Estimates, from a fitted model

For each compound: ML-estimated formation enthalpy [eV/atom]; ML-estimated highest phonon frequency [cm⁻¹]; ML-estimated bulk modulus [GPa]; ML-estimated thermal conductivity [W/(m K)]
gallium trihydride, 0.17 2500 8.8 6.0
Pr<sub>4</sub>S<sub>3</sub>Br<sub>3</sub>N, -2.3 460 50.0 1.04
Cd2Ge, 0.01 140 59 12.1
PRu<sub>3</sub>, -0.32 420 268 8.8
RbAl<sub>2</sub>Sn<sub>2</sub>I<sub>6</sub>Br<sub>5</sub>, -1.0 350 11.1 0.351
Ti<sub>3</sub>CN (space group Cmcm, no. 63), -1.3 710 208 24.3
TbH3, -0.63 1500 85 6.2
RbNdF<sub>4</sub>, -4.0 380 53 2.26
Cu<sub>3</sub>O<sub>4</sub>, -0.58 630 122 6.7
MgMo<sub>3</sub>, 0.06 340 181 27.1
Se<sub>2</sub>BGe (space group Pm-3m, no. 221), -0.18 620 41.3 8.4
Cs3Dy2PtCl13, -2.0 340 13.0 0.54
CaO2, -2.3 900 109 5.5
NH<sub>2</sub>CaCl<sub>3</sub>, -1.3 2200 22.2 1.39
Rb<sub>2</sub>Cd<sub>2</sub>Re<sub>2</sub>HgS<sub>11</sub>, -0.64 460 23.0 0.80
Cs3HI3Br, -1.5 610 12.2 0.472
BaGa<sub>4</sub>O<sub>7</sub>, -2.5 840 105 3.52
Ga<sub>0.98</sub>Fe<sub>1.02</sub>O<sub>3</sub>, -2.0 700 209 9.7
Ta<sub>8</sub>C, -0.21 570 220 19.5
CeNaO<sub>3</sub>, -3.0 610 90 3.75
Cs<sub>2</sub>RbGdCl<sub>6</sub>, -2.5 260 17.4 0.78
CrCu<sub>9</sub>Ru<sub>3</sub>Rh, 0.08 280 177 17.1
NaNbS<sub>3</sub>, -1.1 420 41.9 1.37
K<sub>2</sub>Tb<sub>3</sub>Se<sub>3</sub>Cl<sub>5</sub>, -2.3 260 29.9 1.26